Estimates, from a fitted model

# ML-estimated direct gap [electronvolts]; ML-estimated thermal conductivity [W/(m K)]
CrAs2SeN3Cl10 2.68 0.93
YSbO4 4.81 5.6
LaCsSe2 3.26 1.46
Cu0.89Ag0.11In5S8 1.63 2.76
Na2V4O11 1.43 3.02
NdSn6N9 2.21 13.3
BaCdSi2P4 1.98 4.19
PdSi6Se10 2.05 2.11
GaP0.9Bi0.1 1.70 10.4
Cs6SmSb12N23 2.54 2.22
Na2In2PbO6 2.64 3.22
Na3LaSe3 3.12 1.50
AgCs2BiF6 4.70 0.57
MoPdSe4 1.01 4.53
SrTmKS3 4.11 2.72
La0.8Bi1.2S3 1.52 0.71